As discussed, the ML-estimated c lattice parameter of P-62m SrNdTl is 3.531 Å.